Estimated by a model fitted to DFT

formula  space group  system  method  remark  result
bixbyite Sc2O3  -  As in place of one O atom paired with Y replacing a Sc atom  ML-predicted HSE06  shallow levels aren't counted  energy of the 0/-1 transition above the valence band top 2.7 eV
HfZrO4  Pc  F_O substitutional defect as a nearest neighbour of B at a site normally held by Zr, an ordered alloy  estimated HSE06  shallow levels aren't counted  +2/+1 thermodynamic level (from VBM) 0.7 eV